Machine-learning estimates, not calculations

## F-43m SiGe(110) on F-43m InSb(100)
surrogate r²SCAN+rVV10 results
work of separation: 1.23 J/m²

## triclinic Bi4O7(010) with a tetragonal Ba2HfS4(110) overlayer
surrogate r²SCAN+rVV10 results
work of separation: 0.28 J/m²